Estimates, from a fitted model

Columns: ML-estimated highest optical phonon frequency [meV]; ML-estimated bulk modulus [gigapascals]; ML-estimated average volume per atom [Å³]; ML-estimated energy of formation [eV/atom]; ML-estimated room-temperature thermal conductivity [W/(cm K)]
Nd₂MnZnO₆ | 80.9 169 11.59 -2.89 0.0231
Rb6Na2Ni2Ir3F24 | 73.9 35.0 15.18 -2.42 0.0125
K3PbC4N4 | 257 14.7 22.3 -0.11 0.0136
SeAsI₃F₆ | 79.1 12.2 23.3 -1.33 0.0089
Cs₂Te₂Pd | 23.6 21.9 38.3 -0.94 0.0082
SrFe₀.₄Ir₀.₆O₃ | 84.8 166 12.26 -2.09 0.0298
rhombohedral Fe₂.₃Ni₀.₇TeO₆ (R3̄, No. 148) | 92.2 136 11.54 -1.48 0.0314
YbCr₃(AsO₃)₄ | 104 71 13.09 -2.06 0.0294
tetragonal RbLiZnS₂ (I4/mmm, No. 139) | 51.6 36.6 21.8 -1.35 0.0176
La₂PtC₂ | 125 105 19.88 -0.64 0.050
rhombohedral S₀.₉Se₀.₁ (R3̄, No. 148) | 61.6 10.1 25.4 -0.02 0.0169
monoclinic La₂MnNi₀.₉₅Co₀.₀₅O₆Pb₀.₁ (P2₁/c, No. 14) | 81.2 155 11.75 -2.79 0.0279
Sb₀.₂Ta₀.₈C₀.₈₇ | 96.6 208 12.68 -0.54 0.192
ZnBi₂O₄ | 77.9 57 15.52 -1.36 0.0160
Ba₅P₂O₁₀ | 126 74 16.37 -3.21 0.0189
SbICl | 32.6 15.7 34.2 -0.50 0.0069
NaZnB₆F₂₁ | 147 14.2 12.35 -3.01 0.0191
As2Te2Se (R-3m) | 25.5 43.0 26.5 -0.08 0.0109
Bi₀.₉Sb₁.₁Te₃ | 19.0 38.9 32.6 -0.13 0.0119
rhombohedral SmFe₃(PrS₃)₄ (R32, No. 155) | 46.0 80 21.2 -1.73 0.0111
GdTlW₂O₈ | 112 111 13.83 -2.49 0.0211
Ca2Al2FeClO6 | 107 87 14.87 -2.96 0.0345
La₂V₂O₇ | 94.7 144 12.29 -3.22 0.0181
Mn₃Sn₂Se₆ | 29.2 38.3 23.7 -0.63 0.0153